# ML estimates

[ML-DFT-r2SCAN] Ga4CaSrO8 in #44: r2SCAN gap without the coupling = 3.70 eV
[ML-DFT-r2SCAN] amorphous W57Si11B16P16 (at.%) (remark: a learned potential made the glass): mean coordination = 10.7
[ML-r²SCAN+rVV10 shifted to the HSE06 gap] C9H11VO5S in P21: onset of direct absorption at 10 per μm = 3.60 eV
[ML-DFT-HSE06] Pu2CeSr3O9 in #164: estimated least direct gap = 2.96 eV
[ML-DFT-r2SCAN] (10-11) IrZnF6 surface in #148: estimated gap at face = 0.29 eV
[ML-r²SCAN+SOC] Ti4Cd2O9F2 in #12: conduction spin splitting coefficient α = 0.0000 eV Å
[ML-r²SCAN+U and HSE06] Zr7BiO16 in P1: largest thickness coupling k2 = 2.34 %
[ML-DFT-HSE06] Y11Tm5O24 in #1 (remark: 4f levels left out): estimated least direct gap = 5.64 eV
[ML-DFT-r2SCAN] Y2In3W5 in Cmc21: interband ε2 (5 eV) = 10.7
[ML-DFT-r2SCAN] ZnInRuHf in #119: absorption of a small sphere in water (700 to 1350 nm) = 4.09 μm²/μm³
[ML-DFT-r2SCAN] CaSc3V3Sb4W5 in #139: elastic constant (C11) = 218 GPa
[ML-DFT-r2SCAN] Ta6Cd4O19 in #197: strongest infrared line's intensity = 9980 km/mol